compound & space group & theory & predicted band-gap energy [eV] \\
\hline
orthorhombic Bi5La3O8I8 & Cmm2 & ML-hybrid DFT (HSE06) & 2.83 \\